Surrogate-model predictions

Calculations on MoN(11-20) (P63mc) deposited on YPd3(111) (Pm-3m) with ML-r2SCAN+rVV10 yield a work of separation of 3.42 J/m². Calculations on YZn(110) (Pm-3m) deposited on Ti3InN(110) (Pm-3m) with ML-r2SCAN+rVV10 yield a work of separation of 2.91 J/m². With ML-r2SCAN+rVV10, we obtain for the Be(0001)/Pb-ended PbTiO3(100) interface (remark: this method failed a lab check: a work of adhesion's change between two substrates) a work of separation of 0.59 J/m². With ML-r2SCAN+rVV10, we obtain for I4/mmm In(001) on R-3m PtCoO2(11-20) a work of separation of 2.11 J/m². Calculations on MgMoN2(0001) (P63/mmc) deposited on CaGa4O7(110) (C2/c) with ML-r2SCAN+rVV10 yield a work of separation of 2.25 J/m². With ML-r2SCAN+rVV10, we obtain for P63/mmc Zn(0001) on Pmmn Cu3Al(100) a work of separation of 2.31 J/m². With ML-r2SCAN+rVV10, we obtain for BaAg2(011) (Imma) deposited on RbO(001) (Immm) (remark: this method failed a lab check: work of separation) a work of separation of 0.26 J/m². Calculations on Im-3m Li(111) on Pnnm PtGe2(010) with ML-r2SCAN+rVV10 yield a work of separation of 2.18 J/m². With ML-r2SCAN+rVV10, we obtain for Fm-3m Al(110) on P6/mmm Li3N(11-20) (remark: this method failed a lab check: work of separation) a work of separation of 1.86 J/m². Calculations on W(110) (Pm-3n) deposited on NbSb2(10-1) (C2/m) with ML-r2SCAN+rVV10 yield a work of separation of 2.59 J/m². With ML-r2SCAN+rVV10, we obtain for Ni2In3(10-10) (P-3m1) deposited on Ti5Si3(10-10) (P63/mcm) a work of separation of 3.42 J/m². Calculations on YIr2(110) (Fd-3m) deposited on Cu(110) (Fm-3m) with ML-r2SCAN+rVV10 yield a work of separation of 3.67 J/m². With ML-r2SCAN+rVV10, we obtain for PdAs2(110) (Pa-3) deposited on TaB(010) (Cmcm) a work of separation of 3.58 J/m². Calculations on Pnnm NiSb2(010) on Fm-3m LaMg3(100) with ML-r2SCAN+rVV10 yield a work of separation of 2.19 J/m². With ML-r2SCAN+rVV10, we obtain for Ti(10-10) (P63/mmc) deposited on BaSi2O5(100) (Pnma) (remark: this method failed a lab check: work of separation) a work of separation of 1.15 J/m². With ML-r2SCAN+rVV10, we obtain for the Tl(0001)/KBr(110) interface (remark: this method failed a lab check: a work of adhesion's change between two substrates) a work of separation of 0.3 J/m².